Crystal & Symmetry & Case & Theory & Remark & Result \\
\hline
Co–c-BN(110) interface & - & - & ML-r2SCAN with HSE06 band edges & this method failed a lab check & Schottky barrier Φ$_{n}$ 3.1 eV \\
(0001) ZrAgTa surface & P$\bar{3}$m1, trigonal & - & ML-DFT (r2SCAN) & - & vacuum work function 3.8 eV \\
NaLi$_{4}$F$_{5}$ & I4/m, tetragonal & - & ML-DFT (r2SCAN) & - & ε$_{elec}$ from r2SCAN 2.0 \\
amorphous Ge34Te30Sn23Mg13 oxide & - & - & ML-r2SCAN with HSE06's shift & a learned potential made the glass; this method failed a lab check & predicted E$_{Tauc}$ 3.6 eV \\
Na3Mo(PO4)2 & P-3m1 & - & ML-r2SCAN+U & - & electron effective mass m* 3 m₀ \\
HfTe$_{2}$–PtS$_{2}$ monolayer interface & - & - & ML-r2SCAN+rVV10 & - & unrelaxed work of separation W$_{sep}$ 0.2 J m⁻² \\
Ta3Sc on amorphous Al2O3 & - & - & ML-DFT (r2SCAN) & a learned potential made the glass & unrelaxed work of separation 3.7 J m⁻² \\
(100) CaNiGa$_{4}$ surface & Cmcm, orthorhombic & - & ML-DFT (r2SCAN) & - & γ$_{surf}$ 1.0 J m⁻² \\
Zn$_{2}$Ag$_{2}$NiO$_{2}$Se$_{2}$ & I4/mmm, tetragonal & Ag–Ni exchange defect, charge: 0 & ML-DFT (r2SCAN) & - & swap energy ΔE$_{swap}$ for two nearby atoms 0.6 eV \\
Sr$_{3}$Ca$_{3}$Be$_{3}$Al$_{2}$N$_{8}$ & R3m, rhombohedral & - & ML-DFT (r2SCAN) & - & valence-band hole effective mass 1.5 m₀ \\
amorphous Hf95Al5 oxynitride with 8% N & - & - & ML-r2SCAN+rVV10 & a learned potential made the glass & ρ 9.4 g/cm3 \\
Tl3(B12H12)Br & R-3m & - & ML-DFT (r2SCAN) & - & predicted band gap 4.3 eV \\
CaPbSi$_{2}$O$_{6}$ & C2/c, monoclinic & - & ML-r2SCAN+U & - & valence-band hole effective mass 3.2 m₀ \\
(101) Ba$_{6}$Ca$_{9}$In$_{5}$P$_{15}$ surface & Pnma, orthorhombic & from the bulk band edges & ML-hybrid DFT (HSE06) & - & ionization potential 3.4 eV \\
(210) Ta$_{3}$Ru surface & Pm$\bar{3}$n, cubic & - & ML-DFT (r2SCAN) & - & vacuum work function 4.2 eV \\
Pd–GaN(10$\bar{1}$0) interface & - & - & ML-DFT (r2SCAN) & - & interfacial energy 1.1 J m⁻² \\
monolayer GaTe on AuIn2(111) & - & - & ML-r2SCAN+rVV10 with HSE06 band edges & this method failed a lab check & Schottky barrier Φ$_{n}$ 0.6 eV \\
Ni2RhSi2 & P4/mbm & - & ML-DFT (r2SCAN) & - & shear modulus μ 83 GPa \\
amorphous ErLaO3 on monolayer WSe2 & - & - & ML-r2SCAN with hybrid band edges & a learned potential made the glass; this method failed a lab check; 4f levels left out & electron tunneling barrier 2.9 eV \\
SrPbCl$_{4}$ & I4$_{1}$/amd, tetragonal & - & ML-r2SCAN+rVV10 & - & electron effective mass m* 0.9 m₀ \\
K5VO5 & C2/c & - & ML-DFT (r2SCAN) & - & electron effective mass m* 3 m₀ \\
R-3m RbLuO2(0001) on Pm-3m BaSnO3(100) & - & - & ML-r2SCAN+rVV10 with HSE06 band edges & - & valence band step from BaSnO$_{3}$ to RbLuO$_{2}$ 2.0 eV \\
Zr$_{3}$In & P4/mmm, tetragonal & - & ML-r2SCAN+rVV10 & - & predicted band gap 0.0 eV \\
AgBeHgSiS$_{4}$ & I$\bar{4}$, tetragonal & - & ML-DFT (r2SCAN) & - & static dielectric constant 12 \\